Machine-learning estimates for possibly hypothetical materials (not calculations)

When amorphous Ga77Sn11W7In5 oxide is calculated with ML-r2SCAN+rVV10 (remark: a learned potential made the glass), the formation energy E_f is -1.98 eV per atom.
We ran ML-r2SCAN on triclinic Pb₂SrUO₆ in P1̄, No. 2 and found that its hole eff. mass is 1.90 m0.
We ran ML-r2SCAN+D3 on amorphous As20Si6Se50Te24 (remark: a learned potential made the glass) and found that its estimated gap without tail states is 1.41 eV.
We ran ML-r2SCAN+U on monoclinic Fe₂O(AsO₄) in P2₁/c, No. 14 and found that its estimated bandgap is 1.06 eV.
When the point defect Znᵢ in rhombohedral La₃SnO₆ in R3̄, No. 148 is calculated with an ML model of the study of a defect (r2SCAN, against HSE06's band edges) (remark: further charges may be stable), the defect formation energy at mid-gap under the most favorable growth conditions is 1.79 eV.
When orthorhombic Li₂TiTeO₆(1 2 1) in Pnn2, No. 34 (from the bulk band edges) is calculated with ML-r2SCAN, the E_vac − E_VBM is 8.02 eV.
We ran ML-HSE06 on the point defect Inᵢ in tetragonal LiInTe₂ in I4̄2d, No. 122 (remark: further charges may be stable) and found that its ε(+1/0) − E_v is 2.10 eV.
We ran ML-r2SCAN+rVV10 on non-crystalline HfO₂-WO₃-SiO₂ (molar ratio 68:20:12) (remark: a learned potential made the glass) and found that its formation energy E_f is -3.23 eV per atom.
When vacancy-mediated La self-diffusion in hexagonal LaPd₃Bi₃ in P6₃/m, No. 176 (path: the easiest) is calculated with ML-r2SCAN on a learned potential's paths, the diffusion barrier is 2.09 eV.
When rhombohedral NaSb₂Rh₄Au₃ in R3̄m, No. 166 is calculated with ML-r2SCAN+rVV10, the formation energy from the elements is -0.21 eV per atom.
We ran ML-r2SCAN on trigonal Ca₁₄Ta₃InGa₄Fe₂₄ in P3m1, No. 156 and found that its formation energy from the elements is 0.04 eV per atom.
We ran ML-r2SCAN on hexagonal AgFeO₂(101̄0) in P6₃/mmc, No. 194 (from the bulk band edges) and found that its E_vac − E_VBM is 5.67 eV.
When YSb on AlN(10-10) is calculated with ML-r2SCAN with HSE06 band edges (remark: this method failed a lab check), the Schottky barrier height for electrons is 2.46 eV.
When P6₃/mmc Ti₂AlN (0001) on a Pm3̄m BaSnO₃ (110) substrate is calculated with ML-r2SCAN+rVV10 (remark: this method failed a lab check), the ideal work of separation is 4.38 J/m2.
When the Al₀.₆₈₇₅Ga₀.₃₁₂₅P/In₀.₁₂₅Al₀.₁₂₅Ga₀.₇₅P interface grown on ZnSe(110) is calculated with ML-HSE06 with spin–orbit coupling (remark: this method failed a lab check), the conduction band offset E_c(In₀.₁₂₅Al₀.₁₂₅Ga₀.₇₅P) − E_c(Al₀.₆₈₇₅Ga₀.₃₁₂₅P) is 0.25 eV.
We ran ML-r2SCAN on crystalline IrN on amorphous ZrO2 (remark: a learned potential made the glass) and found that its work of separation with slabs frozen at the interface geometry is 1.96 J/m2.